These notes report only estimates from a machine-learned model of what the named methods would give, not calculations or measurements. Some random noise has been added.

The estimated r2SCAN result for the energy of segregation (dopant at the optimal interface site minus dopant in the semiconductor) of the Pt3In/Si(001) interface with the Ru interstitial (remark: an idealized interface) is -1.84 eV.
This section concerns S at an interstitial site at the interface that Ge(110) forms with Mo3Ge (remark: an idealized interface), whose segregation energy (final minus initial energy as the dopant leaves the semiconductor interior for the best interface site) in estimated r2SCAN is -1.72 eV.
What does estimated r2SCAN give for the dopant segregation energy (positive if the dopant prefers the semiconductor interior to every interface site) of an interface between VPt3 and SiGe(001) containing the S-on-Si substitution (remark: an idealized interface)? -2.2 eV.
The estimated r2SCAN prediction for the segregation energy (best interface site versus semiconductor bulk, negative values favour pile-up) of the Zn_Ge substitutional defect at the interface that Ge(001) forms with ZrSi (remark: an idealized interface) is about -1.01 eV.
According to estimated r2SCAN, the best-site segregation energy (interface minus semiconductor interior) for a substitutional S atom where VGe2 (CrSi2 type) meets SiGe(110) (remark: an idealized interface) equals -2.4 eV.
Modelling the Zn_Ge substitutional defect located at the Ge(110)/Fe boundary (remark: an idealized interface) with estimated r2SCAN, one finds that the dopant segregation energy is -1.0 eV.
The entry for Al at a site normally held by Ge at the interface of TiSi2 on Ge(001) (remark: an idealized interface) records the estimated r2SCAN segregation energy (energy change on moving the dopant from inside the semiconductor to its most stable interface site) as -0.5 eV.
[estimated r2SCAN] The segregation energy (energy change on moving the dopant from inside the semiconductor to its most stable interface site) for substitutional B in the interfacial region of Zr5Ge3/Si(110) (remark: an idealized interface) is -1.73 eV.
Turning to an extra Na atom between lattice sites placed at the Ga-on-Si(001) interface (remark: an idealized interface), the estimated r2SCAN interfacial dopant segregation energy amounts to -2.03 eV.
The table lists the estimated r2SCAN best-site segregation energy for the S_Si substitutional defect placed at the amorphous Y0.9Hf0.1O1.55-on-SiGe3(001) interface (remark: an idealized interface; a learned potential made the glass) as -1.0 eV.
